crystal  space group  functional  product of resistivity and electron mean free path along the least favourable axis [×10⁻¹⁶ Ω m²]
BaAuBiAs (barium gold bismuth arsenide)  P1  ML-r²SCAN+rVV10  146
ordered HgSe₀.₅S₀.₅  Cmm2  ML-r2SCAN  660